Q: What does ML-HSE06 give for SiVO4 (I41md)?
A: The estimated electronic band gap is 2.76 eV.

Task: estimate the ML-r²SCAN+rVV10 result for HgCrTe2 (R-3m).
Answer: K_0 32.8 GPa